# Output of a DFT surrogate for possibly hypothetical materials

When Bi2CsBr7 (space group P-1, No. 2) is calculated with ML-r²SCAN+rVV10 (remark: without LO-TO splitting), the maximum zone-center phonon frequency (no LO-TO splitting) is 187 cm-1.

When largely disordered Ba3Nb/a-Al2O3 is calculated with ML-r2SCAN (remark: a learned potential made the glass), the rigid work of separation is 2.90 J/m².

When Pb(001) on MgTiO3(10−14) (ilmenite structure) is calculated with ML-r²SCAN+rVV10 (remark: this method failed a lab check), the ideal work of separation (W_sep) is 0.40 J/m².

We ran ML-r²SCAN+rVV10 on Zr15H44Ru5O4 (space group P21/c, No. 14) and found that its bulk modulus B is 134 GPa.

When the (112) PdZr2 surface (space group I4/mmm, No. 139) is calculated with ML-r2SCAN, the vacuum work function is 3.50 eV.

When a film of tetragonal InGaP2(112) [zincblende (110)] on cubic K2Se(110) is calculated with ML-r²SCAN+rVV10 (remark: this method failed a lab check), the separation work is 0.62 J/m².

We ran ML-r2SCAN on CrTi2Y20Si14C (space group P4/mbm, No. 127) and found that its Drude plasma energy ħΩ_p is 1.35 eV.

We ran ML-r2SCAN on a RhBi contact to 4H-SiC(0001) and found that its interfacial energy σ is 0.87 J/m².